{"compound": "orthorhombic BaSr₂Ca₃Ge₃ (barium strontium calcium germanide)", "space_group": "Cmmm", "method": "ML-HSE06", "shear modulus G [GPa]": 23.3}
{"compound": "trigonal Lu₂YO₂ (lutetium yttrium oxide)", "space_group": "P3̄m1", "method": "ML-r²SCAN+rVV10", "shear modulus G [GPa]": 46.8}
{"compound": "CrFe3Si2", "space_group": "P-3m1", "method": "ML-r²SCAN+D4", "shear modulus G [GPa]": 163}
{"compound": "orthorhombic intermetallic BaSr₃Ir", "space_group": "Pmn2₁", "method": "ML-r²SCAN+rVV10", "shear modulus G [GPa]": 9.7}
{"compound": "orthorhombic Y₅Zn₂Te₂ (yttrium zinc telluride)", "space_group": "Cmce", "method": "ML-r²SCAN+rVV10", "shear modulus G [GPa]": 31.8}
{"compound": "La4RhPTe2", "space_group": "P2/m", "method": "ML-r²SCAN+rVV10", "shear modulus G [GPa]": 28.8}
{"compound": "monoclinic intermetallic Rh₂PdPt₆", "space_group": "C2/m", "method": "ML-r²SCAN", "shear modulus G [GPa]": 90}
{"compound": "orthorhombic Y₆Ti₁₅Fe₃Ni₄Pt₆", "space_group": "Cmm2", "method": "ML-r²SCAN", "shear modulus G [GPa]": 51}
{"compound": "MnHf3As2", "space_group": "Cmcm", "method": "ML-r²SCAN", "shear modulus G [GPa]": 75}
{"compound": "tetragonal intermetallic MnTcAg₄Ru₂", "space_group": "P4/mmm", "method": "ML-r²SCAN", "shear modulus G [GPa]": 49}
{"compound": "tetragonal KNaBa₂Ir₆Si₆", "space_group": "P4mm", "method": "ML-r²SCAN+rVV10", "shear modulus G [GPa]": 38.9}
{"compound": "monoclinic Sm₄Rh₄O₁₁ (samarium rhodium oxide)", "space_group": "Pm", "method": "ML-r²SCAN", "shear modulus G [GPa]": 65}
{"compound": "Mg24Zn4TiAl3O32", "space_group": "P4/mmm", "method": "ML-r²SCAN+U", "shear modulus G [GPa]": 117}
{"compound": "orthorhombic LaY₃Cr₄O₁₂ (lanthanum yttrium chromium oxide)", "space_group": "Pnnm", "method": "ML-r²SCAN+U", "shear modulus G [GPa]": 103}
{"compound": "tetragonal La₆Mn₃Ga₈Ni₄Ag₉", "space_group": "P4̄m2", "method": "ML-r²SCAN", "shear modulus G [GPa]": 24.8}
{"compound": "hexagonal Gd₂Co₁₂P₇ (gadolinium cobalt phosphide)", "space_group": "P6̄", "method": "ML-r²SCAN", "shear modulus G [GPa]": 110}